| Crystal | Symmetry | Method | Formation energy [eV per atom] |
|---|---|---|---|
| TiNi5Ge | No. 123 | ML-r2SCAN | -0.34 |